BeZr7Y3S4N4 (space group No. 146)
functional: ML-r2SCAN
permittivity at 633 nm (ε2): 13.2

NaHfO2I (space group P2/c)
functional: ML-r2SCAN
predicted least direct gap with spin-orbit coupling: 3.82 eV

CoLa4N (space group No. 12)
functional: ML-r2SCAN+rVV10
interband ε2 (0.5 eV): 53

La2W2O9 (space group P21/c)
functional: ML-r2SCAN
hydrostatic bulk modulus: 105 GPa